crystal  symmetry  theory  remark  result
Al4 S3 Se4  P1̄, triclinic  ML-DD-r²SCANH with spin-orbit coupling  -  predicted band gap 2.97 eV
film of hexagonal Pd₂Si (112̄1) on rock-salt NaI (100)  -  ML-r²SCAN+rVV10  this method failed a lab check  work of separation 0.46 J/m²